Machine-learning estimates, not calculations

crystal; functional; work of separation [J m⁻²]
cubic YbIn(110) covered by cubic HfRu(100); ML-r2SCAN+rVV10; 3.38